Formula; Functional; Remark; Electron barrier [eV]
a-Ti0.8Si0.2O1.71N0.19–SiGe3 interface; ML-r2SCAN with hybrid band edges; "a learned potential made the glass; this method failed a lab check"; 0.90
a-P0.6Hf0.4O2.3–AlGaAs2 interface; ML-r2SCAN with hybrid band edges; "a learned potential made the glass; this method failed a lab check"; 2.43
amorphous Al0.5Sc0.5O1.29N0.14 on InP; ML-r2SCAN with hybrid band edges; "a learned potential made the glass; this method failed a lab check"; 2.70
amorphous AlGaO3 on SiGe3; ML-r2SCAN with hybrid band edges; "a learned potential made the glass; this method failed a lab check"; 0.95
a-Al0.6Y0.4O0.91N0.39–Si interface; ML-r2SCAN with hybrid band edges; "a learned potential made the glass; this method failed a lab check"; 1.36
a-Sr0.6Hf0.4O1.4–Ge7Sn interface; ML-r2SCAN with hybrid band edges; "a learned potential made the glass; this method failed a lab check"; 2.88
a-N2Zr2O9–WSe2 monolayer interface; ML-r2SCAN with hybrid band edges; "a learned potential made the glass; this method failed a lab check"; 0.21
a-Er0.6Si0.4N1.13–4H-SiC interface; ML-r2SCAN with hybrid band edges; "a learned potential made the glass; this method failed a lab check; 4f levels left out"; 0.24
amorphous Al0.5Ge0.5O1.5N0.17 on monolayer MoSe2; ML-r2SCAN with hybrid band edges; "a learned potential made the glass; this method failed a lab check"; 0.60
a-SiO2–Si3Ge interface; ML-r2SCAN with hybrid band edges; "a learned potential made the glass; this method failed a lab check"; 3.44
a-Si0.7Nb0.3Br1.84Tb0.2–Ge interface; ML-r2SCAN with hybrid band edges; "a learned potential made the glass; this method failed a lab check; 4f levels left out"; 2.03
a-As0.6Zr0.4O2.3–WS2 monolayer interface; ML-r2SCAN with hybrid band edges; "a learned potential made the glass; this method failed a lab check"; 1.06
amorphous Ta1O1.52N0.65 on GaN; ML-r2SCAN with hybrid band edges; "a learned potential made the glass; this method failed a lab check"; 0.60
amorphous Zr0.6Ti0.4O1.22N0.52 on GaN; ML-r2SCAN with hybrid band edges; "a learned potential made the glass; this method failed a lab check"; 0.32
a-Al0.8Sc0.2O1.5–WS2 monolayer interface; ML-r2SCAN with hybrid band edges; "a learned potential made the glass; this method failed a lab check"; 2.05
a-La0.8Al0.2O1.29N0.14–GaN interface; ML-r2SCAN with hybrid band edges; "a learned potential made the glass; this method failed a lab check"; 1.53